formula & symmetry & case & theory & remark & ε(+/0) − Ev [eV] \\
\hline
MgS (magnesium sulfide) & P6₃mc, hexagonal & Cl_S center & ML-HSE06 & further charges may be stable & 4.3 \\
LiCuS (lithium copper sulfide) & I4/mmm, tetragonal & Liᵢ center & ML-r2SCAN with HSE06 band edges & further charges may be stable & 2.2 \\